Output of a DFT surrogate for possibly hypothetical materials (not calculations)

Within ML-HSE06 + SOC, a SiGe (Ge fraction 0.21875)/SiGe (Ge fraction 0.40625) heterostructure on Si<sub>0.1875</sub>Ge<sub>0.8125</sub>(001) (remark: this method failed a lab check) is found to have a barrier height for holes going from Si<sub>0.78125</sub>Ge<sub>0.21875</sub> to Si<sub>0.59375</sub>Ge<sub>0.40625</sub> of -0.09 eV.
The Co<sub>Sr</sub> defect in SrCaGa<sub>2</sub>Co<sub>2</sub>O<sub>8</sub> (Pmm2, orthorhombic) was studied in ML-r²SCAN with HSE06 band edges (remark: further charges may be stable), where its (-1/0) thermodynamic transition level above the valence band edge equals 2.60 eV.
the Ta<sub>2</sub>AlC–ZnO(000-1) interface was studied in ML-r²SCAN with HSE06 band edges (remark: this method failed a lab check), where its Φ<sub>Bn</sub> equals 0.06 eV.
Within ML-r²SCAN, Ca<sub>3</sub>AgC (P-1, triclinic) is found to have a heat of formation of -0.15 eV/atom.